# ML estimates for real and hypothetical materials (not first-principles results)

ML-r2SCAN+U run on orthorhombic vanadium monoxide in Pmmn (remark: without LO-TO splitting) finished: maximum zone-center phonon frequency (no LO-TO splitting) = 480 cm⁻¹
ML-r2SCAN meta-GGA run on triclinic La7Pd5In6Ge3 in P-1 (remark: without LO-TO splitting) finished: maximum zone-center phonon frequency (no LO-TO splitting) = 190 cm⁻¹
ML-r2SCAN+U run on triclinic NiMnB2O5 in P-1 (remark: without LO-TO splitting) finished: maximum zone-center phonon frequency (no LO-TO splitting) = 1400 cm⁻¹
ML-HSE06 hybrid DFT run on monoclinic HgTi3O7 in Cc (remark: without LO-TO splitting) finished: maximum zone-center phonon frequency (no LO-TO splitting) = 878 cm⁻¹
ML-r2SCAN+U run on monoclinic VPRuO7 in P21 (remark: without LO-TO splitting) finished: maximum zone-center phonon frequency (no LO-TO splitting) = 1098 cm⁻¹
ML-r2SCAN meta-GGA run on monoclinic Sc2V4O13 in C2/c (remark: without LO-TO splitting) finished: maximum zone-center phonon frequency (no LO-TO splitting) = 1034 cm⁻¹
ML-r2SCAN meta-GGA run on orthorhombic AgTiVO5 in Pna21 (remark: without LO-TO splitting) finished: maximum zone-center phonon frequency (no LO-TO splitting) = 966 cm⁻¹
ML-r2SCAN+U run on tetragonal MoSi2O7 in P42/mnm (remark: without LO-TO splitting) finished: maximum zone-center phonon frequency (no LO-TO splitting) = 1177 cm⁻¹
ML-r2SCAN meta-GGA run on cubic ZrRhCuSn in F-43m (remark: without LO-TO splitting) finished: maximum zone-center phonon frequency (no LO-TO splitting) = 190 cm⁻¹
ML-r2SCAN+rVV10 run on rhombohedral InGeTe in R-3m (remark: without LO-TO splitting) finished: maximum zone-center phonon frequency (no LO-TO splitting) = 250 cm⁻¹
ML-r2SCAN meta-GGA run on monoclinic C5H4AgN2O6Re in C2/c (remark: without LO-TO splitting) finished: maximum zone-center phonon frequency (no LO-TO splitting) = 3357 cm⁻¹
ML-r2SCAN meta-GGA run on tetragonal sodium azide in I4/mcm (remark: without LO-TO splitting) finished: maximum zone-center phonon frequency (no LO-TO splitting) = 2162 cm⁻¹
ML-r2SCAN meta-GGA run on triclinic PuS2O9 in P-1 (remark: without LO-TO splitting) finished: maximum zone-center phonon frequency (no LO-TO splitting) = 1307 cm⁻¹
ML-r2SCAN+rVV10 run on monoclinic Ca2Ag2Se3 in C2/m (remark: without LO-TO splitting) finished: maximum zone-center phonon frequency (no LO-TO splitting) = 225 cm⁻¹
ML-r2SCANh run on SnTeO3 in Pm-3m (remark: without LO-TO splitting) finished: maximum zone-center phonon frequency (no LO-TO splitting) = 502 cm⁻¹
ML-r2SCAN meta-GGA run on triclinic CuSb31O48 in P1 (remark: without LO-TO splitting) finished: maximum zone-center phonon frequency (no LO-TO splitting) = 739 cm⁻¹
ML-r2SCAN meta-GGA run on orthorhombic sodium hexasulfide in Imm2 (remark: without LO-TO splitting) finished: maximum zone-center phonon frequency (no LO-TO splitting) = 497 cm⁻¹
ML-r2SCAN meta-GGA run on orthorhombic Tl2Pd3S4 in Fddd (remark: without LO-TO splitting) finished: maximum zone-center phonon frequency (no LO-TO splitting) = 360 cm⁻¹
ML-r2SCAN+rVV10 run on monoclinic BaNaSrInCl8 in P21/c (remark: without LO-TO splitting) finished: maximum zone-center phonon frequency (no LO-TO splitting) = 287 cm⁻¹
ML-r2SCAN meta-GGA run on cubic TiGeNOF9 in P213 (remark: without LO-TO splitting) finished: maximum zone-center phonon frequency (no LO-TO splitting) = 1635 cm⁻¹
ML-r2SCAN+rVV10 run on tetragonal Dy3Y3Zr2Zn6Te16 in P42/mnm (remark: without LO-TO splitting) finished: maximum zone-center phonon frequency (no LO-TO splitting) = 218 cm⁻¹
ML-HSE06 hybrid DFT run on triclinic Sr6Ta4CuO17 in P-1 (remark: without LO-TO splitting) finished: maximum zone-center phonon frequency (no LO-TO splitting) = 888 cm⁻¹
ML-r2SCAN meta-GGA run on tetragonal Y5CN4 in I4/mmm (remark: without LO-TO splitting) finished: maximum zone-center phonon frequency (no LO-TO splitting) = 559 cm⁻¹
ML-r2SCAN meta-GGA run on triclinic Li18Ga2Ru2Pb6O29 in P-1 (remark: without LO-TO splitting) finished: maximum zone-center phonon frequency (no LO-TO splitting) = 666 cm⁻¹